Output of a DFT surrogate for possibly hypothetical materials (not simulated directly).

When KP6 in Pn-3m is calculated with ML-DFT-r2SCAN, the E_form is -0.20 eV atom⁻¹.
We ran ML-DFT-r2SCAN on YbHf12AsO27 in C2/m and found that its E_form is -3.59 eV atom⁻¹.
When GaSF in Pnma, No. 62 is calculated with ML-DFT-r2SCAN, the E_form is -1.69 eV atom⁻¹.
We ran ML-DFT-r2SCAN on CsRbCdSn in P21/m and found that its E_form is -0.27 eV atom⁻¹.
We ran ML-DFT-r2SCAN on La3SeO6I3 in P6_3/m, No. 176 and found that its E_form is -2.48 eV atom⁻¹.
When Mo3GeSn4 in P-6m2, No. 187 is calculated with ML-DFT-r2SCAN, the E_form is 0.12 eV atom⁻¹.
When Al14Cr3Co21Cu2 in P-3m1 is calculated with ML-DFT-PBEsol, the E_form is -0.40 eV atom⁻¹.
We ran ML-r2SCAN+rVV10 on CaMgNbAgO6 in Cmmm, No. 65 and found that its E_form is -2.35 eV atom⁻¹.